Machine-learning estimates, not calculations

Formula; Symmetry; Case; Method; Remark; Result
monoclinic hafnium oxide; P21/c; defect pair of substitutional indium on the hafnium site and substitutional lithium on the hafnium site (In_Hf–Li_Hf); surrogate HSE06; shallow levels aren't counted; transition level below conduction band (-2/-4) 3.56 eV
diamond (carbon); -; defect pair of a substitutional oxygen impurity and a vanadium interstitial defect; ML-predicted HSE06; -; binding energy (positive if they attract) (O_C(0) + vanadium_i(0) → O_C–vanadium_i(0)) 5.27 eV
4H-silicon carbide; -; defect pair of substitutional tellurium on the carbon site and an iron interstitial defect (Te_C–Fe_i); ML-estimated HSE06; -; binding energy (positive if they attract) (between neutral defects) 0.47 eV
quartz (silica); P3221; defect pair of substitutional phosphorus on the silicon site and a copper interstitial defect (P_Si–Cu_i); estimated HSE06; -; binding energy (positive if they attract) (P_Si(+1) + Cu_i(-1) → P_Si–Cu_i(0)) 2.72 eV